Vacancy-mediated N self-diffusion in C<sub>5</sub>H<sub>8</sub>N<sub>4</sub>OS [P2<sub>1</sub>/c, no. 14] (ion charge: 1, path: the easiest) was studied in ML-r²SCAN+rVV10 on a learned potential's paths, where its migration energy ΔE<sub>m</sub> equals 1.00 eV.
Vacancy-mediated Ba self-diffusion in ordered Ba<sub>0.875</sub>Sr<sub>0.125</sub>ZrO<sub>3</sub> [I4mm, no. 107] (ion charge: 2, path: the easiest) was studied in ML-HSE06 on a learned potential's paths, where its migration energy ΔE<sub>m</sub> equals 3.81 eV.
Within ML-r²SCAN on a learned potential's paths, Co migration by the interstitial mechanism in CoTa4O11 [P6322] (charge: 2, path: the easiest) is found to have a migration energy ΔE<sub>m</sub> of 1.57 eV.
Within ML-r²SCAN+rVV10 on a learned potential's paths, vacancy-mediated Sb self-diffusion in Sb<sub>2</sub>S<sub>3</sub> [R-3m, no. 166] (ion charge: 3, path: the easiest) is found to have a migration energy ΔE<sub>m</sub> of 0.82 eV.
Vacancy-mediated O self-diffusion in ScAlO<sub>3</sub> [Pnma, no. 62] (ion charge: -2, path: the easiest) was studied in ML-r²SCAN on a learned potential's paths, where its migration energy ΔE<sub>m</sub> equals 0.84 eV.
Within ML-HSE06 on a learned potential's paths, vacancy-mediated Cu self-diffusion in Cu<sub>5</sub>SrS<sub>6</sub> [C2/m, no. 12] (ion charge: 2, path: the easiest) is found to have a migration energy ΔE<sub>m</sub> of 0.62 eV.
Within ML-r²SCAN on a learned potential's paths, migration of the Cu interstitial in Cu<sub>3</sub>Au [Pm-3m, no. 221] (path: the easiest) is found to have a migration energy ΔE<sub>m</sub> of 0.12 eV.
Within ML-r²SCAN on a learned potential's paths, Ge interstitial migration in Ca3TmGe2Rh4 [I4/mmm] (path: the easiest) is found to have a migration energy ΔE<sub>m</sub> of 0.85 eV.
Vacancy-mediated Sr self-diffusion in Sr<sub>2</sub>Ta<sub>6</sub>O<sub>15</sub>(TeO<sub>3</sub>)<sub>2</sub> [C2/m, no. 12] (ion charge: 2, path: the easiest) was studied in ML-r²SCAN on a learned potential's paths, where its migration energy ΔE<sub>m</sub> equals 3.17 eV.
Within ML-r²SCAN on a learned potential's paths, Sc migration by the vacancy mechanism in Sc2Mn2Au3S8 [P2] (charge: 2, path: the easiest) is found to have a migration energy ΔE<sub>m</sub> of 1.25 eV.
Within ML-HSE06 on a learned potential's paths, migration of the Al interstitial in BaAl<sub>12</sub>O<sub>19</sub> [P6<sub>3</sub>mc, no. 186] (ion charge: 2, path: the easiest) is found to have a migration energy ΔE<sub>m</sub> of 2.34 eV.
Within ML-HSE06 on a learned potential's paths, vacancy-mediated Ba self-diffusion in Ba<sub>2</sub>CrNbSe<sub>6</sub> [C2/m, no. 12] (ion charge: 2, path: the easiest) is found to have a migration energy ΔE<sub>m</sub> of 1.38 eV.